Estimates, from a fitted model

# ML-estimated ion-clamped dielectric constant; ML-estimated thermal conductivity [W m⁻¹ K⁻¹]; ML-estimated polycrystalline Young's modulus [GPa]; ML-estimated forbidden gap [eV]
Al0.4In0.6N, 5.3 20.4 200 2.38
Al10C3N6, 5.4 24.7 290 1.98
Eu6Co2H9I3Br4, 4.42 1.62 39 2.05
rhombohedral scandium(III) iodide (R-3, rhombohedral), 4.86 1.23 24 2.68
Ho2Ti1.99Zr0.01O7, 5.0 1.95 260 3.63
diyttrium tritelluride, 8.9 1.69 55 1.15
SnV4Se8, 13.7 1.56 78 0.18
Ga4Ag3P3W3O24, 3.51 1.60 90 3.58
Cs0.04K0.96GaS2, 4.03 2.20 36 3.66
TiFe4P12, 21.4 9.3 300 0.10
cubic Cd2Si (Fm-3m, cubic), 17.3 10.5 80 0.53
Al0.56Ga0.4018In0.03NSn0.0082, 4.54 17.2 280 4.30
erbium orthoniobate, 4.57 2.92 170 4.95
Ni7BiO12, 8.8 4.88 190 0.94
Sr2Mg2Fe12O22, 4.83 4.84 150 1.98
Sn0.98Ge0.02S, 13.5 1.27 48 1.13
MnBi0.04Sb1.96Se4, 13.3 1.08 30 0.50
KAsP2S6, 4.97 1.16 23 2.82
Mg7Sb2O14, 3.06 7.3 220 4.71
OS, 3.18 4.33 16 3.51
Bi2PdSe4, 17.5 1.05 39 0.35
K3Hg2I3Cl4, 3.41 0.364 17 3.19
Lu0.5Bi1.5Se3, 16.0 0.84 52 0.49
La0.112Al0.168In0.04Ga0.68N, 5.2 5.9 220 3.25
Cd0.93Zn0.07As2, 11.1 1.81 56 0.99
ZnRh2Se4, 11.3 3.88 90 1.01
LiNbSiO5, 3.68 3.26 150 4.42
Pb0.12Sn0.88Te, 45.4 1.98 61 0.13
ZnF, 3.52 5.6 57 3.18
CsAg5Te3S3, 7.4 0.73 26 1.03
LiCrSe2, 9.2 1.75 79 0.94
Yb0.2Ga4Bi1.8O9, 4.14 3.37 140 2.90